# ML estimates (not simulated directly)

AlCuZn (space group P-62m)
functional: ML-r²SCAN
elastic shear modulus: 48.8 GPa

BiPt3Mo3 (space group Fd-3m)
functional: ML-GGA-PBEsol
elastic shear modulus: 67 GPa

In5AgS8 (space group P2_1/m)
functional: ML-r²SCAN
elastic shear modulus: 22.0 GPa

NbScNi2O6 (space group R3)
functional: ML-r²SCAN+U
elastic shear modulus: 81 GPa

KRh2VO6 (space group Cmc21)
functional: ML-r²SCAN+U+rVV10
elastic shear modulus: 35.6 GPa

AgLaO2 (space group R-3m)
functional: ML-r²SCAN
elastic shear modulus: 21.4 GPa

Ta2HfO6 (space group C2/m)
functional: ML-r²SCAN+rVV10
elastic shear modulus: 98 GPa

MnY2Se4 (space group C2/m)
functional: ML-r²SCAN
elastic shear modulus: 27.7 GPa

Al(NO3)3 (space group P21/c)
functional: ML-r²SCAN+rVV10
elastic shear modulus: 12.5 GPa

Zn5AgPt4 (space group P4/mmm)
functional: ML-r²SCAN
elastic shear modulus: 61 GPa

NiGa4O7 (space group Cmcm)
functional: ML-r²SCAN+U
elastic shear modulus: 63 GPa

Rh9MoV2 (space group R3m)
functional: ML-r²SCAN
elastic shear modulus: 153 GPa

AgInCrAlLa3 (space group P312)
functional: ML-r²SCAN
elastic shear modulus: 21.2 GPa

Pt7GaAs16 (space group P1)
functional: ML-r²SCAN
elastic shear modulus: 79 GPa

RuIr3Mn8N4 (space group Cmmm)
functional: ML-r²SCAN
elastic shear modulus: 116 GPa

MnCaK3N3 (space group P-31m)
functional: ML-r²SCAN
elastic shear modulus: 10.6 GPa